Crystal	Space group	System	Theory	Remark	Result
HfZn₂O₄	Cmmm	Fe_{Hf} defect	ML-r2SCAN with HSE06 band edges	further charges may be stable	(0/+) defect level above the top of the valence band 0.78 eV
MnCo3Ge2	P-3m1	-	ML-r2SCAN meta-GGA	-	heat of formation -0.17 eV atom⁻¹
a-Ga–Ta–Se (88 at.% Ga, 3 at.% Ta and 9 at.% Se)	-	-	ML-r2SCAN+rVV10	a learned potential made the glass	dens. 5.93 g cm⁻³
Pna21 BiInO3(100) on F-43m ZrCoBi(110)	-	-	ML-r2SCAN+rVV10 with HSE06 band edges	-	hole barrier from BiInO₃ into ZrCoBi -1.89 eV